Machine-learning estimates for possibly hypothetical materials (not simulated directly):

crystal & symmetry & method & formation energy [eV/atom] \\
\hline
Pd₁₁Sn₃S₂ & #139 & ML-r²SCAN+rVV10 & -0.44 \\
V₄W₃Cr₂ & #12 & ML-DFT (r2SCAN) & 0.01 \\
Ca2MgIr3In4 & P-4m2 & ML-DFT (r2SCAN) & -0.38 \\
ZrNi₉Sb₂ & #123 & ML-DFT (r2SCAN) & -0.19 \\
PdSiF₆ & #2 & ML-DFT (r2SCAN) & -2.62 \\
InAlF₄ & #62 & ML-DFT (r2SCAN) & -3.17 \\
TaIrAl₂ & #166 & ML-DFT (r2SCAN) & -0.64 \\
Na₂La₄Bi₃S₄Te & #123 & ML-DFT (r2SCAN) & -1.68 \\
CaRh₃As & #107 & ML-DFT (r2SCAN) & -0.59 \\
Zn₂Ga₄Pd₉Pt₄ & #63 & ML-DFT (r2SCAN) & -0.55 \\
ZrSbSe & Immm & ML-r²SCAN+rVV10 & -1.13 \\
La₁₂Pd₅Sn & #139 & ML-DFT (r2SCAN) & -0.58 \\